Estimates, from a fitted model

For each compound: ML-estimated band gap [electronvolts]; ML-estimated enthalpy of formation from the elements [eV/atom]; ML-estimated indentation hardness [gigapascals]; ML-estimated volume modulus [GPa]; ML-estimated thermal conductivity [W m⁻¹ K⁻¹]
Sn0.1Te0.15Pb0.9Se0.85, 0.14 -0.47 0.51 49 0.95
barium tantalum aluminum selenide (Ba2TaAlSe6), 1.36 -1.53 2.71 41 0.55
NaWAsO6, 3.71 -1.93 4.41 68 3.36
Ba6.96Sr0.04B4Se13 [C2/c, No. 15], 2.50 -1.48 2.04 30 0.94
SmGaO3, 4.94 -3.09 10.1 190 6.1
terbium magnesium silver selenide (Tb15MgAg3Se25), 1.80 -1.85 3.01 66 1.12
CdSn0.95Ge0.05As2, 0.27 -0.14 3.26 59 5.2
PTeCo, 0.34 -0.37 9.9 130 9.9